Predictions of a model fitted to DFT (not simulated directly).

ML-r²SCAN+rVV10 run on CaHI(001)/rhombohedral LaAlO₃(101̄4) junction (remark: this method failed a lab check) finished: work of separation = 0.3 J/m2
ML-r²SCAN+rVV10 run on Rb₂Se(110)/orthorhombic SrZrO₃(010) junction (remark: this method failed a lab check) finished: work of separation = 0.8 J/m2
ML-r²SCAN+rVV10 run on I-42d CdSiAs2(101) on Fm-3m MgO(100) (remark: this method failed a lab check) finished: work of separation = 0.4 J/m2
ML-r²SCAN+rVV10 run on Zr₃GeO₈(101)/LaCd(111) junction (remark: this method failed a lab check) finished: work of separation = 2.6 J/m2
ML-r²SCAN+rVV10 run on AlInN₂(010) [wurtzite (10-10)]/MgAl₂C₂(101̄1) junction (remark: this method failed a lab check) finished: work of separation = 1.7 J/m2
ML-r²SCAN+rVV10 run on Fm-3m K2PdCl6(100) on C2221 Y3TaO7(010) (remark: this method failed a lab check) finished: work of separation = 0.5 J/m2
ML-r²SCAN+rVV10 run on MgGeN₂(100)/KNdS₂(101̄4) junction (remark: this method failed a lab check) finished: work of separation = 1.0 J/m2
ML-r²SCAN+rVV10 run on RbPrSe₂(101̄4)/ZrCoBi(100) junction, lattice match 3 (remark: this method failed a lab check) finished: work of separation = 1.3 J/m2
ML-r²SCAN+rVV10 run on Pm-3m SrHg(111) on P21/m In6S7(100) (remark: this method failed a lab check) finished: work of separation = 1.6 J/m2
ML-r²SCAN+rVV10 run on Zr₂Ni(110)/Pt₂Si₃(0001) junction (remark: this method failed a lab check) finished: work of separation = 4.2 J/m2
ML-r²SCAN+rVV10 run on ZrSe₂(0001)/TaNi₃(010) junction, lattice match 4 (remark: this method failed a lab check) finished: work of separation = 1.8 J/m2
ML-r²SCAN+rVV10 run on Sr₂Nb₂O₇(010)/ZnSnP₂(110) junction (remark: this method failed a lab check) finished: work of separation = 0.8 J/m2
ML-r²SCAN+rVV10 run on Cs₂PtC₂(101̄0)/La₂O₂S(0001) junction (remark: this method failed a lab check) finished: work of separation = 0.2 J/m2
ML-r²SCAN+rVV10 run on I4/mcm AgAuF4(100) on P6/mmm TaB2(0001) (remark: this method failed a lab check) finished: work of separation = 4.9 J/m2
ML-r²SCAN+rVV10 run on YP(100)/Au(111) junction, lattice match 2 (remark: this method failed a lab check) finished: work of separation = 1.6 J/m2
ML-r²SCAN+rVV10 run on Pm-3n Mo3Ge(100) on Pm-3m NbRh3(100) (remark: this method failed a lab check) finished: work of separation = 5.0 J/m2
ML-r²SCAN+rVV10 run on Fm-3m Ni(100) on I4/mcm Nb5Ge3(101) (remark: this method failed a lab check) finished: work of separation = 4.4 J/m2
ML-r²SCAN+rVV10 run on RbBr(110)/LiPb(101̄1) junction (remark: this method failed a lab check) finished: work of separation = 0.5 J/m2
ML-r²SCAN+rVV10 run on K₂O(110)/perovskite CaSnO₃(010) junction, lattice match 4 (remark: this method failed a lab check) finished: work of separation = 2.0 J/m2
ML-r²SCAN+rVV10 run on ScPdSb(100)/InP(111)B junction (remark: this method failed a lab check) finished: work of separation = 1.9 J/m2
ML-r²SCAN+rVV10 run on CaF₂(110)/Cu₂ZnSiTe₄(110) junction (remark: this method failed a lab check) finished: work of separation = 0.4 J/m2
ML-r²SCAN+rVV10 run on Ti(0001)/Si₂N₂O(110) junction (remark: this method failed a lab check) finished: work of separation = 3.3 J/m2
ML-r²SCAN+rVV10 run on Fddd Ag2SO4(001) on P63/mmc WSe2(0001) (remark: this method failed a lab check) finished: work of separation = 0.4 J/m2
ML-r²SCAN+rVV10 run on AuI(001)/SiO₂(101) (I4̄2d) junction (remark: this method failed a lab check) finished: work of separation = 0.6 J/m2